These calculated values have been blurred a little, so none is exact.

The approximate PBE0 result for the ε(−1/−3) − E_v of B on N's site next to Mg on B's site in h-BN (P63/mmc) (remark: B_N–Mg_B(-3) has rearranged away from the named sites; B_N–Mg_B(-3) may not be converged) is about 5.92 eV.
Approximate HSE06 hybrid DFT predicts the E_b for neutral pair from neutral constituents (positive if bound) for P replacing Ge adjacent to P replacing Ge in alpha-quartz germanium dioxide (remark: the host may rearrange around P_Ge–P_Ge(0)) to be 0.98 eV.
Within the approximate r2SCAN meta-GGA approximation, the grain boundary segregation free energy for the Ti host with Ir solute at T = 550 K takes the value -0.5 eV.
For a Zn-on-Ga antisite adjacent to the H interstitial in IGZO (P2/m, #10, ordered arrangement of the alloy atoms), the ε(+1/0) − E_v at the approximate PBE0 level of theory is 0.41 eV.
For In replacing Ga adjacent to a vacant Ga site in cubic gallium arsenide (remark: In_Ga–v_Ga can rearrange into a lower defect; v_Ga can rearrange into a lower defect), approximate r2SCAN meta-GGA gives the E_b for In_Ga^{0} + Va_Ga^{-1} → (In_Ga-Va_Ga)^{-1} (positive if bound) as about 0.28 eV.
We report the approximate r2SCAN+rVV10 with HSE06 band edges hole barrier from the film into the substrate for Fd-3m MgAl2O4(100) on P21/c NdS2(100) (remark: 4f levels left out) as about -2.57 eV.
The approximate HSE06 hybrid DFT number for the E_b for neutral pair from neutral constituents (positive if bound) of N replacing O adjacent to N replacing O in rhombohedral perovskite lanthanum aluminate is about 1.08 eV.
For reference, the approximate HSE06 hybrid DFT highest TS energy among impurity hops for vacancy-mediated O diffusion on the F sublattice in fluorite-type calcium fluoride (charge state 0) is about 1.02 eV.
Evaluating the electron barrier height for a Zr2Si/SiGe (001) Schottky junction with approximate r2SCAN with HSE06 band edges gives about 0.5 eV.
Result for monolayer PtSeTe stacked on monolayer MoSeTe (remark: this method failed a lab check: barrier for holes), approximate r2SCAN+rVV10 with HSE06 band edges level, hole barrier from the bottom layer into the top layer: -0.3 eV.
For Nb (110) [Im-3m]/Pd (111) [Fm-3m], we find the approximate r2SCAN+rVV10 work of separation W_sep to be 5.04 J/m2.
